According to ML-HSE06+SOC, the junction between AlxGa1−xN (x = 0.625) and In0.25Al0.625Ga0.125N, coherently strained to (0001)-oriented In0.375Ga0.625N (remark: this method failed a lab check) has a valence band offset of Al0.625Ga0.375N with respect to In0.25Al0.625Ga0.125N of 0.0 eV. At the ML-r2SCAN with HSE06 band edges level, a silicon-on-aluminum substitution (SiAl) in ordered Ga1.5Al0.5O3 (P-1, #2) (in the growth that favours it most) (remark: further charges may be stable) shows an energy of defect formation with the Fermi level at the gap centre of -0.2 eV. According to ML-r2SCAN with HSE06 band edges, the oxygen vacancy (Vac_O) in AgTiVO5 (C2/c, #15) (remark: further charges may be stable) has a (+1/0) level relative to the valence band maximum of 2.7 eV. According to ML-DFT-r2SCAN, Sr4La6O19 (I23, #197) has an effective mass of holes of 5 mₑ.